Machine-learning estimates, not calculations

{"compound": "HfO2", "space_group": "Pca21", "system": "Sr on Hf's site next to interstitial Be", "method": "estimated HSE06", "binding energy (positive if they attract) (Sr_Hf(0) + Be_i(+2) → Sr_Hf–Be_i(+2)) [eV]": 0.35}
{"compound": "rutile SnO2", "space_group": "P42/mnm", "system": "Fe on Sn's site next to Se on O's site", "method": "ML-predicted HSE06", "binding energy (positive if they attract) (Fe_Sn(+1) + Se_O(0) → Fe_Sn–Se_O(+1)) [eV]": 0.64}
{"compound": "wurtzite GaN", "space_group": "P63mc", "system": "Mn on Ga's site next to Zn on Ga's site", "method": "estimated HSE06", "binding energy (positive if they attract) (Mn_Ga(0) + Zn_Ga(-1) → Mn_Ga–Zn_Ga(-1)) [eV]": 0.2}
{"compound": "ZrHfO4", "space_group": "Pc, No. 7", "system": "complex formed by Li in an interstitial position and a substitutional Sc impurity at the Hf site (Li_i–Sc_Hf), atomically ordered alloy", "method": "surrogate HSE06", "binding energy (positive if they attract) (Sc_Hf(-1) + Li_i(+1) → Sc_Hf–Li_i(0)) [eV]": 0.43}
{"compound": "alpha-SnO", "space_group": "P4/nmm, No. 129", "system": "complex formed by a substitutional La impurity at the Sn site and a substitutional Hf impurity at the Sn site (La_Sn–Hf_Sn)", "method": "surrogate HSE06", "binding energy (positive if they attract) (Hf_Sn(0) + La_Sn(-1) → Hf_Sn–La_Sn(-1)) [eV]": 0.11}
{"compound": "2H-WS2", "space_group": "P63/mmc", "system": "Ag on W's site next to a vacancy of W", "method": "surrogate HSE06", "binding energy (positive if they attract) (between neutral defects) [eV]": 1.84}
{"compound": "antiferrodistortive TiSrO3", "system": "complex formed by Fe in an interstitial position and the O vacancy (Fe_i–V_O)", "method": "ML-predicted HSE06", "binding energy (positive if they attract) (Fermi level at mid-gap) [eV]": 0.09}
{"compound": "α-Al2O3", "space_group": "R-3c, No. 167", "system": "complex formed by K in an interstitial position and a substitutional Mg impurity at the Al site (K_i–Mg_Al)", "method": "estimated HSE06", "binding energy (positive if they attract) (Mg_Al(-1) + K_i(+1) → Mg_Al–K_i(0)) [eV]": 0.63}
{"compound": "alpha-Ge", "system": "complex formed by Cr in an interstitial position and a substitutional As atom (Cr_i–As_Ge)", "method": "ML-HSE06", "binding energy (positive if they attract) (As_Ge(+1) + Cr_i(0) + e⁻ → As_Ge–Cr_i(0)) [eV]": 0.26}
{"compound": "diamond cubic Si", "system": "complex formed by Mn in an interstitial position and a substitutional Sc atom (Mn_i–Sc_Si)", "method": "ML-estimated HSE06", "binding energy (positive if they attract) (Sc_Si(-1) + Mn_i(+2) → Sc_Si–Mn_i(+1)) [eV]": 1.44}
{"compound": "C", "space_group": "Fd-3m", "system": "W on C's site next to interstitial Ni", "method": "ML-estimated HSE06", "binding energy (positive if they attract) (Fermi level at the valence band's top) [eV]": -1.23}
{"compound": "low quartz (SiO2)", "system": "complex formed by a substitutional P impurity at the O site and a substitutional Ga impurity at the Si site (P_O–Ga_Si)", "method": "ML-HSE06", "binding energy (positive if they attract) (Ga_Si(-1) + P_O(+1) → Ga_Si–P_O(0)) [eV]": 2.07}
{"compound": "MgO", "space_group": "Fm-3m, No. 225", "system": "complex formed by a substitutional Ca impurity at the Mg site and a substitutional C impurity at the O site (Ca_Mg–C_O)", "method": "ML-estimated HSE06", "binding energy (positive if they attract) (C_O(+1) + Ca_Mg(0) → C_O–Ca_Mg(+1)) [eV]": 0.35}
{"compound": "sphalerite-type CdTe", "system": "complex formed by a substitutional Ge impurity at the Cd site and a substitutional Fe impurity at the Cd site (Ge_Cd–Fe_Cd)", "method": "ML-HSE06", "binding energy (positive if they attract) (Fermi level at the conduction band's bottom) [eV]": 0.16}
{"compound": "ZnGaInO4", "space_group": "P2/m, No. 10", "system": "complex formed by Mn in an interstitial position and a substitutional W impurity at the In site (Mn_i–W_In), atomically ordered alloy", "method": "ML-predicted HSE06", "binding energy (positive if they attract) (W_In(+3) + Mn_i(+3) → W_In–Mn_i(+6)) [eV]": -1.97}
{"compound": "alpha-quartz GeO2", "space_group": "P3121, No. 152", "system": "complex formed by a substitutional K impurity at the Ge site and a substitutional In impurity at the Ge site (K_Ge–In_Ge)", "method": "ML-estimated HSE06", "binding energy (positive if they attract) (between neutral defects) [eV]": 1.95}
{"compound": "2H-MoS2", "space_group": "P63/mmc", "system": "P on S's site next to Se on S's site", "method": "surrogate HSE06", "binding energy (positive if they attract) (P_S(-1) + Se_S(0) → P_S–Se_S(-1)) [eV]": -0.04}
{"compound": "monoclinic Ga2O3", "system": "complex formed by K in an interstitial position and a substitutional Sc impurity at the Ga site (K_i–Sc_Ga)", "method": "ML-predicted HSE06", "binding energy (positive if they attract) (Fermi level at the conduction band's bottom) [eV]": 0.12}
{"compound": "zircon-type HfSiO4", "system": "complex formed by a substitutional N impurity at the O site and a substitutional Mn impurity at the Si site (N_O–Mn_Si)", "method": "estimated HSE06", "binding energy (positive if they attract) (Mn_Si(+1) + N_O(0) → Mn_Si–N_O(+1)) [eV]": 1.06}
{"compound": "3C-GaP", "system": "complex formed by a substitutional S impurity at the P site and a substitutional B impurity at the Ga site (S_P–B_Ga)", "method": "ML-estimated HSE06", "binding energy (positive if they attract) (B_Ga(0) + S_P(+1) → B_Ga–S_P(+1)) [eV]": -0.07}
{"compound": "zinc-blende ZnSe", "space_group": "F-43m", "system": "C on Zn's site next to a vacancy of Zn", "method": "ML-estimated HSE06", "binding energy (positive if they attract) (C_Zn(+2) + v_Zn(-2) → C_Zn–v_Zn(0)) [eV]": 1.85}
{"compound": "wurtzite BeO", "space_group": "P63mc, No. 186", "system": "complex formed by H in an interstitial position and a substitutional S impurity at the O site (H_i–S_O)", "method": "estimated HSE06", "binding energy (positive if they attract) (S_O(+2) + H_i(+1) → S_O–H_i(+3)) [eV]": -1.01}
{"compound": "wurtzite ZnO", "system": "complex formed by a substitutional Sc impurity at the Zn site and a substitutional Mo impurity at the Zn site (Sc_Zn–Mo_Zn)", "method": "ML-HSE06", "binding energy (positive if they attract) (Mo_Zn(+2) + Sc_Zn(+1) → Mo_Zn–Sc_Zn(+3)) [eV]": -0.85}
{"compound": "A-type La2O3", "system": "complex formed by the La self-interstitial and a substitutional Be impurity at the La site (La_i–Be_La)", "method": "surrogate HSE06", "binding energy (positive if they attract) (Fermi level at the conduction band's bottom) [eV]": 0.98}
{"compound": "zinc-blende InP", "space_group": "F-43m", "system": "F on P's site next to Ti on In's site", "method": "estimated HSE06", "binding energy (positive if they attract) (F_P(+1) + Ti_In(0) → F_P–Ti_In(+1)) [eV]": 0.74}
{"compound": "zincblende SiGe", "system": "complex formed by the Si vacancy and a substitutional N impurity at the Ge site (V_Si–N_Ge), atomically ordered alloy", "method": "ML-estimated HSE06", "binding energy (positive if they attract) (N_Ge(-1) + v_Si(-1) → N_Ge–v_Si(-2)) [eV]": 1.64}
{"compound": "zincblende GaAs", "space_group": "F-43m, No. 216", "system": "complex formed by a substitutional Nb impurity at the Ga site and a substitutional Al impurity at the Ga site (Nb_Ga–Al_Ga)", "method": "ML-HSE06", "binding energy (positive if they attract) (Al_Ga(0) + Nb_Ga(0) → Al_Ga–Nb_Ga(0)) [eV]": 0.03}
{"compound": "m-ZrO2", "system": "complex formed by a substitutional Te impurity at the O site and a substitutional Hf impurity at the Zr site (Te_O–Hf_Zr)", "method": "surrogate HSE06", "binding energy (positive if they attract) (between neutral defects) [eV]": 0.07}
{"compound": "ZrSiO4", "space_group": "I41/amd", "system": "Br on O's site next to a vacancy of Zr", "method": "ML-HSE06", "binding energy (positive if they attract) (Fermi level at the valence band's top) [eV]": 2.46}
{"compound": "w-AlN", "system": "complex formed by a substitutional Ta impurity at the Al site and a substitutional Hf impurity at the Al site (Ta_Al–Hf_Al)", "method": "estimated HSE06", "binding energy (positive if they attract) (Fermi level at the valence band's top) [eV]": -1.02}
{"compound": "4H-SiC", "space_group": "P63mc, No. 186", "system": "complex formed by Cu in an interstitial position and a substitutional O impurity at the C site (Cu_i–O_C)", "method": "estimated HSE06", "binding energy (positive if they attract) (O_C(0) + Cu_i(+1) → O_C–Cu_i(+1)) [eV]": 1.72}
{"compound": "rutile TiO2", "space_group": "P42/mnm, No. 136", "system": "complex formed by a substitutional Nb impurity at the Ti site and a substitutional Ge impurity at the Ti site (Nb_Ti–Ge_Ti)", "method": "estimated HSE06", "binding energy (positive if they attract) (Fermi level at mid-gap) [eV]": -0.02}